Compound & Symmetry & Method & Result \\
\hline
strontium yttrium selenide (SrY$_{2}$Se$_{3}$) & Immm, orthorhombic & ML-r2SCAN+rVV10 & absorption cross section per unit volume of a small sphere in water from 400 to 700 nm 26 μm²/μm³ \\
cobalt aluminum phosphide (Co$_{5}$Al$_{2}$P) & I4/mcm, tetragonal & ML-r²SCAN & d ln μ/d ln V of the magnetic moment μ 1.1 \\